crystal; theory; remark; estimated band gap excluding tail states [eV]
a-As49S51 (at.%); ML-HSE06; a learned potential made the glass; 2.47